{"compound": "monoclinic B4C(010) deposited on rhombohedral CuAlO2(01-12)", "method": "ML-r²SCAN+rVV10 with HSE06 band edges", "valence band offset ΔEv (positive if lower in CuAlO2) [eV]": 0.3}
{"compound": "AlF6KRb2", "space_group": "Fm-3m", "method": "ML-r2SCAN", "mh [m0]": 11}
{"compound": "FeSeTe", "space_group": "Pmn21", "method": "ML-HSE06", "ε∞": 15}
{"compound": "Ba2GdFe3O8", "space_group": "R32", "system": "Ba and Gd on each other's sites, charge: 0", "method": "ML-r²SCAN+U", "defect formation energy E_form of a closely spaced antisite pair [eV]": 1.6}